At the ML-r²SCAN level, BaHfPdSe<sub>11</sub>Ti<sub>4</sub> (F222) shows a states at Fermi level of 0.141 per eV per atom. At the ML-r2SCAN+rVV10 level, YB<sub>2</sub>(10−11) (aluminium diboride type) with a Li(110) overlayer shows a spacing of 1.97 Å. At the ML-r2SCAN+rVV10 level, LaCu<sub>2</sub>(0001) deposited on ZnCr<sub>2</sub>O<sub>4</sub>(110) shows a shortest distance across of 2.16 Å. At the ML-r²SCAN level, MgMnPt (P6<sub>3</sub>/mmc) shows a lead of parallel spins over the best other order of -39 meV per magnetic atom. According to ML-r2SCAN+rVV10, AgTeBi (R3m) has an elastic constant (C12) of 41 GPa. At the ML-r2SCAN+SOC level, BiLaO<sub>3</sub> (Pcca) shows a valence spin splitting coefficient α of 0.0000 eV Å. At the ML-r²SCAN level, Ba6Mn5SeS15 (C2221) shows a distance to the next conduction band of its spin of 0.01 eV. At the ML-r2SCAN+U level, CaCu<sub>4</sub>Fe<sub>4</sub>O<sub>14</sub>Y (I222) shows a highest phonon frequency of 653 cm-1.